Machine-learning estimates for known or invented materials (not first-principles results).

Compound & Symmetry & Theory & Sunlight absorbed by an opaque piece [%] \\
\hline
Sr-Mg-Zn compound Sr$_{2}$Mg$_{3}$Zn$_{2}$ & C2/m & ML-r2SCAN & 27 \\
Au$_{6}$Ba$_{10}$Co$_{4}$Ge$_{2}$Sn$_{3}$ & Cm & ML-r2SCAN & 53 \\
Sr3Zn6Cu & Cmcm & ML-r2SCAN & 30 \\
Ba-Ag-Al compound BaAg$_{3}$Al$_{2}$ & C2/m & ML-r2SCAN & 35 \\
Nb$_{3}$Co$_{21}$Ru$_{8}$N$_{8}$ (niobium cobalt ruthenium nitride) & C2/c & ML-r2SCAN & 37 \\
Y3Sn & P63/mmc & ML-r2SCAN & 49 \\
Co$_{2}$In$_{15}$LuSn$_{4}$Te & Imm2 & ML-r2SCAN & 29 \\
La2NiAg & P21/m & ML-r2SCAN & 40 \\
AgNZn2 & Fm-3m & ML-r2SCAN & 51 \\
AgAlGe$_{6}$Sr$_{2}$ & C2/m & ML-r2SCAN & 47 \\
Sc-Mg-In compound Sc$_{2}$MgIn$_{3}$ & P4/mmm & ML-r2SCAN & 40 \\
Co2NIr & I-4m2 & ML-r2SCAN & 37 \\
LaNiAs$_{2}$ (lanthanum nickel arsenide) & I$\bar{4}$m2 & ML-r²SCAN+rVV10 & 50 \\
Sc$_{3}$Rh$_{5}$Si$_{2}$ (scandium rhodium silicide) & Cm & ML-r2SCAN & 44 \\
MnGaCr$_{4}$S$_{8}$ (manganese gallium chromium sulfide) & F$\bar{4}$3m & ML-r2SCAN & 73 \\
Ti$_{3}$Nb$_{3}$Ge$_{2}$ (titanium niobium germanide) & R32 & ML-r2SCAN & 40 \\
Sr-Pt-Ag compound Sr$_{3}$Pt$_{7}$Ag$_{2}$ & R$\bar{3}$m & ML-r2SCAN & 40 \\
W-Cu compound WCu$_{2}$ & Immm & ML-r2SCAN & 38 \\
Al$_{14}$GaIn$_{2}$Mg$_{3}$Sr$_{4}$ & P$\bar{4}$m2 & ML-r2SCAN & 35 \\
Ca2In7Zn & P-4m2 & ML-r2SCAN & 36 \\
Hf-Zr-Bi compound HfZrBi & Pnma & ML-r2SCAN & 47 \\
La-Cu-Zn compound La$_{8}$CuZn$_{2}$ & C2/m & ML-r2SCAN & 32 \\
Sc12Ni6Zn & Im-3 & ML-r2SCAN & 42 \\
Ga4Ir2Ge & I4/mmm & ML-r2SCAN & 40 \\